Machine-learning estimates, not calculations

Within estimated r²SCAN+rVV10, a film of monoclinic Lu$_{2}$WO$_{6}$(100) on α-CdP$_{2}$(110) is found to have an ideal work of separation of 0.94 J m⁻².